Machine-learning estimates, not calculations

At the ML-estimated HSE06 level, one Cl atom in an interstitial position and one Be atom in an interstitial position side by side in cubic diamond (C) shows a binding energy (positive if they attract) (Be_i(0) + Cl_i(-1) → Be_i–Cl_i(-1)) of 1.73 eV.
At the estimated HSE06 level, an extra, interstitial Mn atom beside a H atom at an interstitial site in HfO2 (Pca21) shows a binding energy evaluated at the host's own trapped hole's level of -1.07 eV.
At the ML-HSE06 level, Si on Ga's site next to interstitial O in wurtzite GaN shows a binding energy (positive if they attract) (Si_Ga(+1) + O_i(-2) → Si_Ga–O_i(-1)) of 0.96 eV.
According to ML-predicted HSE06, In replacing an Al atom beside C in place of one O atom in α-Al2O3 has a binding energy for E_F pinned at the conduction band's bottom of 0.07 eV.
According to surrogate HSE06, a nearest-neighbor pair of a missing oxygen atom and scandium at a gallium site in InGaZnO4 (P2/m) (an ordered alloy) has a complex binding energy for total charge +2 of -0.1 eV.
According to estimated HSE06, a complex of Mn substituting for Ga and N substituting for O in monoclinic Ga2O3 has an equilibrium binding energy at the conduction band's bottom of -0.79 eV.
At the surrogate HSE06 level, a manganese atom at an interstitial site beside yttrium replacing a hafnium atom in HfZrO4 (Pc) (an ordered alloy) shows a binding energy with pair and constituents neutral of 3.35 eV.
According to ML-predicted HSE06, a single Na interstitial and an extra Cr atom between lattice sites on neighbouring sites in alpha-quartz SiO2 (P3221) has a pair binding energy at total charge 0 of 1.9 eV.
At the surrogate HSE06 level, the As_Zr-F_i pair in monoclinic ZrO2 shows a E_B (neutral) of 2.68 eV.
According to surrogate HSE06, the nearest-neighbour configuration of the C-on-Si substitution and one Cl atom in place of a host C atom in 3C-SiC has a binding energy for all-neutral constituents of 2.43 eV.
At the ML-predicted HSE06 level, Hf at a Mg site beside Be at a Mg site in rock-salt MgO shows a binding energy of the pair in charge state 0 of 0.81 eV.
At the ML-estimated hybrid DFT (HSE06) level, a complex of tin at the boron position and interstitial vanadium in hexagonal BN shows a binding energy (energy cost of separating the pair) for neutral pair from neutral constituents of 3.32 eV.
At the ML-estimated HSE06 level, a complex of Al at a site normally held by W and the K interstitial at nearest-neighbour separation in tungstenite (WS2) (P63/mmc) shows a binding energy of the pair in charge state -2 of 1.47 eV.